# Surrogate-model predictions (not simulated directly)

We ran ML-hybrid DFT (HSE06) on Gd2H4Po in No. 166 and found that its estimated energy band gap is 1.51 eV.

We ran ML-r²SCAN+rVV10 on a-B0.58Si0.24Ca0.12Al0.06O1.56 (remark: a learned potential made the glass) and found that its modulus of elasticity is 46.8 GPa.

We ran ML-DFT (r2SCAN) on a film of Pt5Ga3 on GaN (10-10) and found that its interfacial energy σ is 1.10 J m-2.

We ran ML-DFT (r2SCAN) on the MoVSi4 (110) surface in No. 3 and found that its electron work function is 4.30 eV.

We ran ML-DD-RSH-CAM on Te on Ba's site in BaGeTe3 in C2/m (remark: further charges may be stable) and found that its (+/0) CTL above the VBM is 0.33 eV.

We ran ML-r²SCAN with hybrid band edges on the a-Tm2O3/Si interface (remark: a learned potential made the glass; this method failed a lab check; 4f levels left out) and found that its CBO (barrier for electrons) is 1.60 eV.

When Hf2GaN in P63/mmc is calculated with ML-DFT (r2SCAN), the average linear thermal expansion coefficient at 300 K is 7.7 ppm/°C.

When the ZnMn7Sr4As8 (01-1) surface in No. 2 is calculated with ML-DFT (r2SCAN), the E_vac − E_VBM is 3.67 eV.

When MgCrSi3Ir2 in No. 166 is calculated with ML-DFT (r2SCAN), the modulus of rigidity (G) is 79 GPa.

When Sm incorporated on the Cd sublattice in Cd2MoO6H2 in No. 123 is calculated with ML-hybrid DFT (HSE06) (remark: further charges may be stable; 4f levels left out), the (+/0) CTL above the VBM is 3.63 eV.

When Al incorporated on the Si sublattice in Si3P4 in No. 215 is calculated with ML-r²SCAN with HSE06 band edges (remark: further charges may be stable), the (0/−) CTL above the VBM is 0.11 eV.

We ran ML-DFT (r2SCAN) on the V2InBiO8 (11-20) surface in No. 164 and found that its surface formation energy is 0.49 J m-2.